Learned estimates of DFT results for known or invented materials (not first-principles results):

When the Mg-Ti-Fe-Ir compound Mg3Ti36Fe2Ir14 in I4/mmm, no. 139 is calculated with ML-r²SCAN, the plasma frequency is 2.05 eV. When the Y-Cu-Zr compound YCu3Zr2 in Cmcm, no. 63 is calculated with ML-r²SCAN, the plasma frequency is 2.71 eV. We ran ML-r²SCAN on the Rh-Pd-Zn compound Rh2Pd4Zn3 in Cmce, no. 64 and found that its plasma frequency is 3.56 eV. We ran ML-r²SCAN on HLa2OPb in I-4m2, no. 119 and found that its plasma frequency is 3.22 eV. We ran ML-r²SCAN on the La-Sc-Ti-Zn compound LaSc4Ti3Zn10 in P-3m1, no. 164 and found that its plasma frequency is 2.26 eV. When scandium copper germanide (ScCu2Ge2) in I4/mmm, no. 139 is calculated with ML-r²SCAN, the plasma frequency is 4.52 eV. We ran ML-r²SCAN on the Hf-Sc-Mg compound HfSc3Mg in Pm-3m, no. 221 and found that its plasma frequency is 2.45 eV. We ran ML-r²SCAN on Ta4Zn3Ni in R-3m and found that its plasma frequency is 3.06 eV. When Fe12Ge8Ir4MnTi4V3 in R-3m, no. 166 is calculated with ML-r²SCAN, the plasma frequency is 1.62 eV. When titanium aluminum boride (TiAl2B6) in P6/mmm, no. 191 is calculated with ML-r2SCAN, from the Fermi surface, the mean plasma frequency is 5.39 eV. We ran ML-r²SCAN on Y4PtAg2Al in R-3m and found that its plasma frequency is 3.73 eV. When Na4Yb15SnPb9 in P63/mcm is calculated with ML-r²SCAN, the plasma frequency is 1.01 eV. When CaVRuP2 in I-4m2 is calculated with ML-r²SCAN, the plasma frequency is 2.85 eV. When the La-Cu-Ni-Pt compound La2Cu4NiPt in P312, no. 149 is calculated with ML-r²SCAN, the plasma frequency is 3.31 eV. We ran ML-r2SCAN+rVV10 on Y3Bi2 in P-3m1 and found that its plasma frequency is 2.42 eV. When SrCu2Si in Cmcm is calculated with ML-r²SCAN, the plasma frequency is 4.42 eV. We ran ML-r²SCAN on YPd2In in P63/mmc and found that its plasma frequency is 5.21 eV. When CaAuIn2 in Cmcm is calculated with ML-r²SCAN, the plasma frequency is 4.50 eV. When the Mg-Au-Al compound Mg4AuAl in P4/mmm, no. 123 is calculated with ML-r²SCAN, the plasma frequency is 6.29 eV. When vanadium iridium selenide (VIrSe2) in P4/mmm, no. 123 is calculated with ML-r²SCAN, the plasma frequency is 3.36 eV. When Y3Hf2Al6C5 in Pbam is calculated with ML-r²SCAN, the plasma frequency is 2.85 eV. We ran ML-r²SCAN on the Sc-Rh-Pt compound Sc2RhPt5 in Pbam, no. 55 and found that its plasma frequency is 4.65 eV. We ran ML-r²SCAN on the Lu-Ag-Pt-Rh compound Lu5Ag3Pt3Rh3 in I-4, no. 82 and found that its plasma frequency is 3.04 eV. We ran ML-r²SCAN on the Sc-Mg-Cu compound ScMg4Cu5 in P4/mmm, no. 123 and found that its plasma frequency is 6.46 eV.